Surrogate-model predictions

crystal & method & remark & result \\
\hline
trigonal Ti₂O(10-10) grown on tetragonal SrS₂(100) & ML-predicted r2SCAN+rVV10 & this method failed a lab check: work of separation & work per unit area to separate the interface into two free surfaces 3.77 J/m² \\
orthorhombic PtGe₂(110) grown on L12 VRh₃(110) & ML-predicted r2SCAN+rVV10 & - & work per unit area to separate the interface into two free surfaces 3.72 J/m² \\
rock-salt HoS(100) grown on ZrSi2-type HfGe₂(001) & ML-predicted r2SCAN+rVV10 & - & work per unit area to separate the interface into two free surfaces 1.46 J/m² \\
cubic CsH(110) grown on monoclinic Sr₂B₂O₅(001) & ML-predicted r2SCAN+rVV10 & - & work per unit area to separate the interface into two free surfaces 0.47 J/m² \\
hexagonal AlB₂(0001) grown on 1:2 ordered perovskite Ba₃MgNb₂O₉(0001) & ML-predicted r2SCAN+rVV10 & this method failed a lab check: work of separation & work per unit area to separate the interface into two free surfaces 1.53 J/m² \\
Pm-3m ScRh3(100) on Im-3m Na(110) & ML-predicted r2SCAN+rVV10 & - & work per unit area to separate the interface into two free surfaces 1.64 J/m² \\
cubic PbSe(110) grown on fluorite CaF₂(110) & ML-predicted r2SCAN+rVV10 & - & work per unit area to separate the interface into two free surfaces 0.4 J/m² \\
CrB-type TaB(111) grown on tetragonal TiAl(101) & ML-predicted r2SCAN+rVV10 & - & work per unit area to separate the interface into two free surfaces 4.14 J/m² \\
tetragonal Pt₃Ge(112) grown on cubic LaSn₃(110) & ML-predicted r2SCAN+rVV10 & - & work per unit area to separate the interface into two free surfaces 2.55 J/m² \\
cubic ScB₁₂(100) grown on tetragonal BaO₂(001) & ML-predicted r2SCAN+rVV10 & this method failed a lab check: work of separation & work per unit area to separate the interface into two free surfaces 4.34 J/m² \\
Fm-3m CsF(110) on P63/mmc MgMoN2(10-10) & ML-predicted r2SCAN+rVV10 & - & work per unit area to separate the interface into two free surfaces 0.59 J/m² \\
tetragonal Hf₂Ge(112) grown on B2 YAg(110) & ML-predicted r2SCAN+rVV10 & - & work per unit area to separate the interface into two free surfaces 2.79 J/m² \\
tetragonal Hf₅Te₄(110) grown on cubic ScPdSb(110) & ML-predicted r2SCAN+rVV10 & this method failed a lab check: work of separation & work per unit area to separate the interface into two free surfaces 1.26 J/m² \\
cubic ZrRu(110) grown on C15 YPt₂(110) & ML-predicted r2SCAN+rVV10 & - & work per unit area to separate the interface into two free surfaces 3.36 J/m² \\
tetragonal Bi₂OS₂(001) grown on tetragonal K₂PtCl₄(111) & ML-predicted r2SCAN+rVV10 & - & work per unit area to separate the interface into two free surfaces 0.22 J/m² \\
rhombohedral Pt₃Te₄(0001) grown on tetragonal Ti₅Te₄(100) & ML-predicted r2SCAN+rVV10 & - & work per unit area to separate the interface into two free surfaces 0.29 J/m² \\
ilmenite-type ZnTiO₃(10−14) with a W(110) overlayer & ML-predicted r2SCAN+rVV10 & this method failed a lab check: a work of adhesion's change between two substrates & reversible work per unit area to separate the interface into two free surfaces 2.11 J/m² \\
tetragonal CuInS₂(101) grown on monoclinic Zn₃Mo₂O₉(001) & ML-predicted r2SCAN+rVV10 & - & work per unit area to separate the interface into two free surfaces 0.75 J/m² \\
I4/m Nb21S8(110) on I4/mmm In(101) & ML-predicted r2SCAN+rVV10 & - & work per unit area to separate the interface into two free surfaces 2.95 J/m² \\
orthorhombic NbB(001) grown on tetragonal InGaSb₂(100) [zincblende (110)] & ML-predicted r2SCAN+rVV10 & this method failed a lab check: work of separation & work per unit area to separate the interface into two free surfaces 1.88 J/m² \\
I4/mmm Ba4Sb2O(001) on Fd-3m Si(100) & ML-predicted r2SCAN+rVV10 & - & work per unit area to separate the interface into two free surfaces 1.24 J/m² \\
R-3m LiPb(11-20) on I-4 Ti3Ge(110) & ML-predicted r2SCAN+rVV10 & - & work per unit area to separate the interface into two free surfaces 1.62 J/m² \\
tetragonal BaNb₄O₆(100) grown on orthorhombic SrNbO₃(010) & ML-predicted r2SCAN+rVV10 & - & work per unit area to separate the interface into two free surfaces 3.73 J/m² \\
orthorhombic MgTi₂O₅(110) grown on orthorhombic FeP₂(010) & ML-predicted r2SCAN+rVV10 & - & work per unit area to separate the interface into two free surfaces 1.07 J/m² \\